Estimates from a network trained on simulations (not first-principles results)

ML-r2SCAN+rVV10 predicts that CaSnO3 (0001) [R-3] covered by MgTiO3 (0001) [R-3] has a smallest cross-interface atomic separation of 2.06 Å.

ML-r2SCAN+rVV10 gives P-3m1 HfS2(0001) on I41/a BaMoO4(001) a smallest cross-interface atomic separation of 3.03 Å.

ML-r2SCAN+rVV10 predicts that Si (111) [Fd-3m] covered by Ba2MgWO6 (111) [Fm-3m] has a smallest cross-interface atomic separation of 1.70 Å.

ML-r2SCAN+rVV10 gives AgCoO2 (0001) [P6_3/mmc] covered by Co (0001) [P6_3/mmc] a smallest cross-interface atomic separation of 2.54 Å.

ML-r2SCAN+rVV10 gives Mg (0001) [P6_3/mmc] covered by AgBr (100) [Fm-3m] a smallest cross-interface atomic separation of 2.58 Å.

ML-r2SCAN+rVV10 predicts that SrPd2 (100) [Fd-3m] covered by Au (111) [Fm-3m] has a smallest cross-interface atomic separation of 2.71 Å.

ML-r2SCAN+rVV10 gives MoO2 (100) [P4_2/mnm] covered by Ca2Ta2O7 (110) [Fd-3m] a smallest cross-interface atomic separation of 1.92 Å.

ML-r2SCAN+rVV10 predicts that CdO (100) [Fm-3m] covered by WC (10-10) [P-6m2] has a smallest cross-interface atomic separation of 1.67 Å.

ML-r2SCAN+rVV10 gives F-43m CdS(110) on Pmn21 Cu2CdGeS4(010) a smallest cross-interface atomic separation of 2.29 Å.

ML-r2SCAN+rVV10 gives P-3m1 Co2AlSi2(01-11) on R-3m BaTiF6(11-20) a smallest cross-interface atomic separation of 1.80 Å.

ML-r2SCAN+rVV10 predicts that Zn2PN3 (100) [Cmc2_1] covered by ZnP2 (001) [P4_32_12] has a smallest cross-interface atomic separation of 1.99 Å.

ML-r2SCAN+rVV10 gives NaLuS2 (10-14) [R-3m] covered by TiAl (101) [P4/mmm] a smallest cross-interface atomic separation of 2.52 Å.